Values estimated by a neural network for possibly hypothetical materials

| Formula | Space group | Case | Method | Remark | Result |
|---|---|---|---|---|---|
| Gd3RhO6 | R-3 | Rh on Gd's site | an ML model of the study of a defect (r2SCAN, against HSE06's band edges) | further charges may be stable | E_form (mid-gap Fermi level, growth conditions favoring the defect) 1.31 eV |
| InSb/In0.6875Ga0.3125As0.0625P0.9375 on In0.5625Al0.4375P(001) | - | - | ML-HSE06 with spin–orbit coupling | this method failed a lab check | VBM of InSb relative to In0.6875Ga0.3125As0.0625P0.9375 1.70 eV |
| MgInPS | P3m1, No. 156 | - | ML-hybrid DFT (HSE06) | - | estimated band gap 2.17 eV |
| TiRe deposited on GaN(000-1) | - | - | ML-r2SCAN with HSE06 band edges | this method failed a lab check | electron injection barrier 0.89 eV |
| MnGeO | P1, No. 1 | - | ML-r2SCAN+U | - | direction-averaged coefficient of linear thermal expansion (CLTE) at room temperature 16.1 ppm/K |
| CdZn3Se4 | P-43m, No. 215 | H_i | an ML model of the study of a defect (r2SCAN, against HSE06's band edges) | further charges may be stable | E_form (mid-gap Fermi level, growth conditions favoring the defect) 1.76 eV |
| (110)-oriented Y6Pd2C surface | P2_1/c, No. 14 | - | ML-DFT (r2SCAN) | - | DFT-r2SCAN adsorption energy of atomic hydrogen -1.17 eV |
| glassy Hf28.9Al6.8O57.3N7.1 | - | - | ML-r2SCAN+rVV10 | a learned potential made the glass | mass density (ρ) 8.76 g/cc |
| Sc2MoC3N3F6 | P-1, No. 2 | - | ML-hybrid DFT (HSE06) | - | estimated band gap 2.50 eV |
| Sc8Ga4SeS3 | R-3m | - | ML-hybrid DFT (HSE06) | - | estimated band gap 0.00 eV |
| CaPt4P6 | R-3, No. 148 | - | ML-DFT (r2SCAN) | - | bulk modulus B_0 159 GPa |
| monolayer ZrS3 on 1T-TaS2 | - | - | ML-r2SCAN+rVV10 with HSE06 band edges | this method failed a lab check | electron injection barrier 0.64 eV |